Zn4In4TeS9 (Cc), (110) surface, from the bulk band edges by ML-HSE06 -> ionization energy 6.23 eV
SnInICl2 (P1) by ML-HSE06 -> electronic permittivity 5.20